monoclinic RbSc5As8Se8S10 (space group C2/m, monoclinic) by ML-r²SCAN => estimated band-gap deformation potential dE_g/d ln V 1.17 eV
CuTb5Bi3 (space group P63/mcm) by ML-r²SCAN => universal anisotropy factor A_U 0.167
rhombohedral Rh3Ga2Al2 (space group R-3m, rhombohedral) by ML-r²SCAN => Young's modulus 160 GPa
triclinic K2Pr2Tm2Se4O19 (space group P-1, triclinic) by ML-r²SCAN => mass per unit volume 5.07 g/cm^3